Estimates for ideal, clean interfaces

Pm-3m ScRh3(111) on Pm-3m MgAg(100)
functional: surrogate r2SCAN+rVV10
work of separation: 2.79 J/m²

P4/mmm MnGa(001) on Pa-3 RuTe2(100)
functional: surrogate r2SCAN+rVV10
remark: this method failed a lab check: work of separation
work of separation: 2.19 J/m²

Ag(111) [Fm-3m]/C(110) [Fd-3m] stack
functional: surrogate r2SCAN+rVV10
remark: this method failed a lab check: work of separation
work of separation: 1.65 J/m²

Ti2O3(11-20) [R-3c]/MgCN2(11-20) [R-3m] stack
functional: surrogate r2SCAN+rVV10
remark: this method failed a lab check: work of separation
work of separation: 0.89 J/m²

Ga(111) [Cmce]/Ba2SnO4(001) [I4/mmm] stack
functional: surrogate r2SCAN+rVV10
remark: this method failed a lab check: work of separation
work of separation: 1.12 J/m²

P63/mmc Nb2GaC(0001) on I4/mmm La2O2Te(102)
functional: surrogate r2SCAN+rVV10
remark: this method failed a lab check: work of separation
work of separation: 1.33 J/m²

PtSb(10-11) [P63/mmc]/Co2MnAl(110) [Fm-3m] stack
functional: surrogate r2SCAN+rVV10
work of separation: 2.84 J/m²

Ta2N(11-2-1) [P-31m]/TiSb2(110) [I4/mcm] stack
functional: surrogate r2SCAN+rVV10
work of separation: 2.68 J/m²

Im-3m Mo(110) on C2/m Lu2Si2O7(110)
functional: surrogate r2SCAN+rVV10
remark: this method failed a lab check: work of separation
work of separation: 1.28 J/m²

P42/mnm MoO2(101) on Pnma Ca2SiO4(010)
functional: surrogate r2SCAN+rVV10
remark: this method failed a lab check: work of separation
work of separation: 1.71 J/m²

P4/nmm CaHI(001) on F-43m SiC(100)
functional: surrogate r2SCAN+rVV10
work of separation: 0.32 J/m²

Fm-3m Ir(111) on I4/m Ta4N5(100)
functional: surrogate r2SCAN+rVV10
work of separation: 3.82 J/m²